Machine-learning estimates, not calculations

| Crystal | Symmetry | Case | Theory | Remark | Result |
|---|---|---|---|---|---|
| α-Al2O3 | - | nearest-neighbour configuration of the As_Al substitutional defect and H at an interstitial site | surrogate HSE06 | shallow levels aren't counted | +1/-1 ionization level above the VBM 5.01 eV |
| rock-salt MgO | - | interstitial cobalt beside germanium on the magnesium site | ML-estimated HSE06 | shallow levels aren't counted | energy of the -2/-3 transition above the valence band top 6.34 eV |
| 4H-SiC | P63mc | F occupying one C site and Cr at an interstitial site on neighbouring sites | ML-predicted HSE06 | shallow levels aren't counted | +3/+2 charge-state transition energy above the VBM 0.44 eV |
| β-Si3N4 | - | Sn_Si-V_N complex | ML-HSE06 | shallow levels aren't counted | ε(-1/-3) referenced to the valence band edge 4.58 eV |
| zinc-blende GaP | - | Zn-on-Ga substitution and Zn at a site normally held by Ga side by side | ML-estimated HSE06 | shallow levels aren't counted | location of ε(0/-1) above the valence band edge 0.06 eV |
| cubic BN | - | 1NN complex of the Be-on-B substitution with one Ni atom in place of a host B atom | ML-predicted HSE06 | shallow levels aren't counted | -2/-3 level, VBM-referenced 5.39 eV |
| silicon | - | I_Si-K_i complex | surrogate HSE06 | shallow levels aren't counted | position of the +2/+1 level above the VBM 0.55 eV |
| HfO2 | Pca21 | complex formed by Hf-site Si and vanadium in an interstitial position | ML-predicted hybrid DFT (HSE06) | shallow levels aren't counted | E(+3/+2) - E_VBM 2.82 eV |
| α-quartz SiO2 | - | single Hf atom replacing Si and Nb occupying one Si site on neighbouring sites | ML-HSE06 | shallow levels aren't counted | thermodynamic charge transition level (+1/0) from the valence band 4.46 eV |
| beta-Ga2O3 | C2/m | single F atom replacing O immediately neighbouring one Cr atom in an interstitial position | ML-estimated HSE06 | shallow levels aren't counted | ε(+4/+3) referenced to the valence band edge 1.06 eV |
| HfZrO4 | Pc | nearest-neighbour pair of La on the Zr sublattice and I at a site normally held by O, an ordered alloy | ML-HSE06 | shallow levels aren't counted | ε(+6/+4) referenced to the valence band edge 0.49 eV |
| zinc-blende InP | - | As replacing an In atom paired with Ti on the In site | surrogate HSE06 | shallow levels aren't counted | ε(+3/+2) − E_V 0.3 eV |
| zircon-type HfSiO4 | - | Al-on-Hf substitution immediately neighbouring La at a site normally held by Hf | surrogate HSE06 | shallow levels aren't counted | transition level for -1/-2 relative to the VBM 1.33 eV |
| monoclinic ZrO2 | - | complex of an As_O substitution and substitutional Ba on the Zr sublattice | estimated HSE06 | shallow levels aren't counted | energy of the -1/-3 transition above the valence band top 3.19 eV |
| rutile (TiO2) | - | Nb_Ti substitution next to interstitial Be | estimated HSE06 | shallow levels aren't counted | +3/+1 ionization level above the VBM 3.06 eV |
| CaF2 | Fm-3m | Cl on F's site next to Si on Ca's site | surrogate HSE06 | shallow levels aren't counted | transition level for 0/-2 relative to the VBM 8.37 eV |